Within ML-r2SCAN meta-GGA, Sn5Pd6In in I-43m, #217 is found to have an ε′(633 nm) of -10. Within ML-r2SCAN meta-GGA, AlCr6Ni2Ag3 in C2/m, #12 is found to have an ε′(633 nm) of 2. Ni3Al2S2 in R-3m, #166 was studied in ML-r2SCAN meta-GGA, where its ε′(633 nm) equals 3. Within ML-r2SCAN meta-GGA, Sc2TiIn in Cmcm is found to have an ε′(633 nm) of 0. Within ML-r2SCAN meta-GGA, HfVGa in P-62m, #189 is found to have an ε′(633 nm) of 5. Within ML-r2SCAN meta-GGA, Au2HfZn in Fm-3m is found to have an ε′(633 nm) of -5. Within ML-r2SCAN meta-GGA, TaNbCo2 in Pmmm is found to have an ε′(633 nm) of 8. Sc2ZnB6 in R-3m, #166 was studied in ML-r2SCAN meta-GGA, where its ε′(633 nm) equals 4. Within ML-r2SCAN meta-GGA, La2Cu3Sn2 in C2/m, #12 is found to have an ε′(633 nm) of 1. La6SnO12 in P-1 was studied in ML-r2SCAN meta-GGA, where its ε′(633 nm) equals 3. TiWRh6 in P-6m2 was studied in ML-r2SCAN meta-GGA, where its ε′(633 nm) equals 16. Na2ZrSnS4 in P2/m, #10 was studied in ML-r2SCAN meta-GGA, where its ε′(633 nm) equals 8.